Ir(111) on B-ended HfB2(0001) (aluminium diboride structure) by ML-r²SCAN+rVV10 (remark: this method failed a lab check) => work of separation 4.85 J/m²
Ce(001) on Ta2Si(112) (CuAl2 structure) by ML-r²SCAN+rVV10 (remark: this method failed a lab check) => work of separation 3.20 J/m²
Cu(001) on PdSi(011) (MnP structure) by ML-r²SCAN+rVV10 (remark: this method failed a lab check) => work of separation 2.88 J/m²
rhodium(111) in contact with scandium phosphate (100) by ML-r²SCAN+rVV10 (remark: this method failed a lab check) => work of separation 0.84 J/m²
titanium(0001) in contact with lead fluoride (111) by ML-r²SCAN+rVV10 (remark: this method failed a lab check) => work of separation 2.86 J/m²
zinc(0001) in contact with ceria(110) by ML-r²SCAN+rVV10 (remark: this method failed a lab check) => work of separation 1.20 J/m²
CuPd(110) in contact with tantalum carbide (110) by ML-r²SCAN+rVV10 (remark: this method failed a lab check) => work of separation 3.98 J/m²
palladium(001) in contact with palladium silicide (11−21) by ML-r²SCAN+rVV10 (remark: this method failed a lab check) => work of separation 3.72 J/m²